Estimated by a model fitted to DFT

Within ML-predicted r2SCAN+rVV10, I4/mmm MoSi2(001) on Fm-3m CoSi2(110) is found to have a work of interfacial separation of 3.02 J/m^2. P63/mcm Ta5N6(0001) on Pnma SnS(100) was studied in ML-predicted r2SCAN+rVV10 (remark: this method failed a lab check: work of separation), where its work of interfacial separation equals 1.99 J/m^2. Ti6O (10-10) [P-31c] on a BeO (10-10) [P63mc] substrate was studied in ML-predicted r2SCAN+rVV10 (remark: this method failed a lab check: work of separation), where its work of interfacial separation equals 1.65 J/m^2. Pt3Si (110) [C2/m] on a Ti3Se4 (10-10) [P63/m] substrate was studied in ML-predicted r2SCAN+rVV10, where its work of interfacial separation equals 2.01 J/m^2. MgCu2 (111) [Fd-3m] on a Rb2O (111) [Fm-3m] substrate was studied in ML-predicted r2SCAN+rVV10 (remark: this method failed a lab check: work of separation), where its work of interfacial separation equals 1.39 J/m^2. Within ML-predicted r2SCAN+rVV10, YScO3 (001) [Pnma] on a KLaTe2 (11-20) [R-3m] substrate is found to have a work of interfacial separation of 0.93 J/m^2. Within ML-predicted r2SCAN+rVV10, Hf2Ge (112) [I4/mcm] on a GeF2 (101) [P212121] substrate (remark: this method failed a lab check: work of separation) is found to have a work of interfacial separation of 3 J/m^2. Within ML-predicted r2SCAN+rVV10, I4/m Zr5Te4(110) on P6/mmm LaCu2(10-10) is found to have a work of interfacial separation of 1.52 J/m^2.